Estimated by a model fitted to DFT

Q: What does ML-predicted r2SCAN+rVV10 give for TaB<sub>2</sub>(10-12) (P6/mmm) on InAs(100) (F-43m) (remark: this method failed a lab check: work of separation)?
A: The interfacial work of separation is 2.61 J/m^2.

Task: estimate the ML-predicted r2SCAN+rVV10 result for Pb(111) (Fm-3m) on Mg(0001) (P6<sub>3</sub>/mmc).
Answer: interfacial work of separation 1.19 J/m^2

Q: What does ML-predicted r2SCAN+rVV10 give for a Pb(111)/BaSO<sub>4</sub>(100) stack (remark: this method failed a lab check: a work of adhesion's change between two substrates)?
A: The interfacial work of separation is 0.37 J/m^2.

Q: What does ML-predicted r2SCAN+rVV10 give for MoP(10-11) (P-6m2) on PtGe<sub>2</sub>(010) (Pnnm)?
A: The interfacial work of separation is 2.58 J/m^2.

Task: estimate the ML-predicted r2SCAN+rVV10 result for C2/m Ni3Sn4(001) on P-6m2 MoP(0001).
Answer: interfacial work of separation 3.95 J/m^2

Q: What does ML-predicted r2SCAN+rVV10 give for NiS(11-20) (R3m) on PrOI(001) (P4/nmm) (remark: this method failed a lab check: work of separation)?
A: The interfacial work of separation is 0.3 J/m^2.

Task: estimate the ML-predicted r2SCAN+rVV10 result for Pnma Pt3Ge2(100) on P-3m1 MgBe2N2(0001) (remark: this method failed a lab check: work of separation).
Answer: interfacial work of separation 1.34 J/m^2

Q: What does ML-predicted r2SCAN+rVV10 give for a film of V(111) [Im-3m] on Cs2PtCl6(100) [Fm-3m] (remark: this method failed a lab check: work of separation)?
A: The interfacial work of separation is 0.62 J/m^2.